# Properties predicted by machine learning for materials that may not exist (not first-principles results)

| Crystal | Symmetry | Case | Functional | Remark | Result |
|---|---|---|---|---|---|
| monoclinic Pt3Si (10-1)/cubic Sc3InN (100) interface | - | - | ML-r2SCAN+rVV10 | this method failed a lab check | work of separation 3.76 J/m2 |
| Bi4O12Ti3 | I-43d, #220 | - | ML-r2SCAN+U | - | bulk elastic modulus 42.3 GPa |
| HgP2Sr2 | I4/mmm, #139 | phosphorus vacancy | ML-r2SCAN with HSE06 band edges | further charges may be stable | ε(0/-1) − Ev 1.13 eV |
| C14H21PO2Se | P1, #1 | - | ML-r2SCAN+rVV10 | - | predicted E_gap 3.77 eV |
| orthorhombic LiC (101)/monoclinic In2Ge2O7 (110) interface | - | - | ML-r2SCAN+rVV10 | this method failed a lab check | work of separation 1.11 J/m2 |
| CuV6Zn | P4/nmm | - | ML-r2SCAN | - | plasma energy 3.04 eV |
| IrLaSi2Sr4 | Amm2, #38 | - | ML-r2SCAN | - | plasma energy 1.59 eV |
| B2H11NSr(301) surface | P21, #4 | from the bulk band edges | ML-r2SCAN | - | IP 7.40 eV |
| CaGa2O4(110) surface | C2/c, #15 | - | ML-RPBE | - | RPBE-calculated nitrogen adsorption energy ΔE_N* 2.58 eV |
| As2Ba9Se6 | Cmcm, #63 | - | ML-HSE06 with spin-orbit coupling where it matters, over all directions | - | me* 0.47 m_0 |
| Bi on GaN(000-1) | - | - | ML-r2SCAN | - | specific interfacial energy 1.47 J/m2 |
| BIr2 | I4/mcm, #140 | vacancy-mediated iridium self-diffusion, path: the easiest | ML-r2SCAN on a learned potential's paths | - | diffusion energy barrier 2.26 eV |